Machine-learning estimates for real and hypothetical materials

Fe3Si on ZnO(10-10)
functional: ML-r2SCAN meta-GGA
interface energy: 2.0 J/m^2

Rh7W9Li7O32 (space group Cm)
functional: ML-r²SCAN+U
formation energy from the elements: -1.8 eV atom⁻¹

Sr12Al3Fe4Ir5O36 (space group Immm)
functional: ML-r²SCAN+U
estimated VBM–CBM gap: 0.0 eV

MgCa2As2 (space group Cmc21), point defect N_As
functional: ML-r²SCAN+rVV10 with HSE06 band edges
remark: further charges may be stable
E(0/−) - E_VBM: 1.9 eV

La4Si8Ag3Pd9 (space group F-43m)
functional: ML-r2SCAN meta-GGA
modulus of elasticity in shear: 39 GPa

Al7MgSi7P9 (space group Pmma)
functional: ML-HSE06 with spin-orbit coupling where it matters, averaged at 300 K, over all directions
average hole effective mass (HSE06): 0.6 mₑ

V2MnSe4Te2 (space group Cc)
functional: ML-r²SCAN+rVV10
modulus of elasticity in shear: 19 GPa

Cu(001)–Si-ended X1 oxyorthosilicate-structured La2SiO5(010) interface
functional: ML-r²SCAN+rVV10 with HSE06 band edges
Schottky barrier to the conduction band: 2.2 eV

Ca4YSbTe4 (space group I4/m), (231) surface
functional: ML-r²SCAN+rVV10
ionisation energy: 4.2 eV

Al2ScN3 (space group Pnma), scandium hopping between interstitial positions, ion charge: 3, path: the easiest
functional: ML-HSE06 on a learned potential's paths
Em: 1.6 eV

HfNi2Ga on 3C-SiC(100)
functional: ML-r²SCAN with HSE06 band edges
remark: this method failed a lab check
Schottky barrier to the conduction band: 0.6 eV

VTlO3(001) surface (space group P-1)
functional: ML-r²SCAN+rVV10
specific surface energy: 0.3 J/m^2

W3Sc2Ni2(112) surface (space group Cmcm)
functional: ML-r2SCAN meta-GGA
vacuum work function: 3.9 eV

Y2Te3(101) surface (space group C2/c)
functional: an ML model of the study of adsorption in HSE06+D4 (starting from r²SCAN's structures)
energy of adsorption of CO from the D4-corrected HSE06 hybrid functional: -0.7 eV

Zn4Sn3WP16O48 (space group P1), O migration by the vacancy mechanism, charge: -2, path: the easiest
functional: ML-HSE06 on a learned potential's paths
Em: 1.0 eV

Co2TiSn (space group Pmma), Co and Ti on each other's sites, charge: 0
functional: ML-r2SCAN meta-GGA
defect formation energy E_form of a closely spaced antisite pair: 1.3 eV